Output of a DFT surrogate for materials that may not exist:

[ML-r²SCAN+rVV10] MgBeSe2 in P2/m, (1 1 0) surface plane: surface energy = 0.5 J/m²
[ML-r²SCAN+rVV10 with HSE06 band edges] TaSi2(10-11)/BaF2(111) (remark: this method failed a lab check): electron barrier = 2.8 eV
[ML-r²SCAN+rVV10] melt-quenched amorphous SnAlInOx (Sn:Al:In = 57:28:15) (remark: a learned potential made the glass): density = 5.9 g/cm³
[ML-HSE06] Zn2Ge2As3P in C2, Er on Zn's site (remark: further charges may be stable; 4f levels left out): transition level above valence band (+1/0) = 1.3 eV
[ML-r²SCAN+rVV10 with HSE06 band edges] CdSnAs2(101)/LaSF(001) stack: valence offset (film less substrate) = 2.1 eV
[ML-r²SCAN] Cu2AgZn2Al2 in C2/m: plasma frequency = 7.3 eV
[ML-r²SCAN] Ti6Hg2PbC3 in P63/mmc: shear modulus = 86 GPa
[ML-r²SCAN+rVV10] melt-quenched amorphous AlMgZnOx (Al:Mg:Zn = 40:35:25) (remark: a learned potential made the glass): formation energy = -2.7 eV/atom
[ML-r²SCAN+rVV10] Ga2SiTe in I-42d, temperature: 300: mean lattice thermal conductivity with one isotope of each element at 300 K by the Boltzmann equation in r2SCAN = 13 W/(m K)
[ML-r²SCAN] amorphous Ti63Zr31Al6 (remark: a learned potential made the glass; the modulus is about 15% above a fully relaxed glass's): Young's modulus = 81 GPa
[ML-r²SCAN+rVV10] I4/mmm NbPd3(001) on Cmm2 V2MoO8(010) (remark: this method failed a lab check): work of separation = 3.5 J/m²
[ML-HSE06] Ce2Pu2BrN4Cl in P1: estimated band gap = 1.4 eV